Values estimated by a neural network for real and hypothetical materials (not first-principles results).

compound, space group, functional, remark, result
BaMgO2, "Cmme, #67", ML-r²SCAN and HSE06, -, high-frequency relative permittivity 3.37
Ba0.5Pb0.5Sn0.5Ti0.5O3/BaSn0.5Ti0.5O3 heterojunction (substrate: LaLuO3(001)), -, an ML model of a dielectric-dependent hybrid+SOC, this method failed a lab check, ΔEc (BaSn0.5Ti0.5O3 relative to Ba0.5Pb0.5Sn0.5Ti0.5O3) 0.28 eV